| formula | symmetry | method | remark | result |
|---|---|---|---|---|
| LaAlO3(11−20) (rhombohedral perovskite structure)/Bi(0001) interface | - | ML-r2SCAN+rVV10 | this method failed a lab check | interfacial work of separation 0.39 J/m^2 |
| ZrO(TeO3) | Pnma | ML-r2SCAN+D4 | without LO-TO splitting | ω_max(Γ) 844 cm-1 |
| Ta$_2$O$_5$–Al$_2$O$_3$–ZrO$_2$ glass (55.1 mol% Ta$_2$O$_5$, 31.8 mol% Al$_2$O$_3$, 13.1 mol% ZrO$_2$) | - | ML-r2SCAN+rVV10 | a learned potential made the glass | density 6.37 g/cm3 |
| a-Al17.9Nb12Pb6.6O63.5 | - | ML-r2SCAN+rVV10 | a learned potential made the glass | E_form -2.82 eV per atom |
| Al7BN8 | Cm | ML-r²SCAN | - | high-frequency dielectric constant ε∞ (r2SCAN) 4.38 |
| FePtP(210) surface | #62 | ML-r²SCAN | - | r²SCAN adsorption energy of OOH 3.23 eV |
| amorphous S$_{50}$Sb$_{36}$Si$_{14}$ | - | ML-r2SCAN+D3 | a learned potential made the glass | E_form -0.34 eV per atom |
| TiSi2(111) (C49 structure)/Re(0001) interface | - | ML-r2SCAN+rVV10 | this method failed a lab check | interfacial work of separation 4.11 J/m^2 |
| Ba2ZrS4(110) (I4/mmm)/Ca4Al6O13(100) (I-43m) interface | - | ML-r2SCAN+rVV10 with HSE06 band edges | - | Ev(Ba2ZrS4) - Ev(Ca4Al6O13) 1.61 eV |
| a-Si29.33Hf3.33Zr0.67O66.67 | - | ML-r2SCAN+rVV10 | a learned potential made the glass | E_form -3.04 eV per atom |
| MnZnBe4 | #47 | ML-r²SCAN | - | estimated electronic band gap 0.00 eV |
| BaZrAlSi | #11 | ML-r²SCAN | - | estimated electronic band gap 0.00 eV |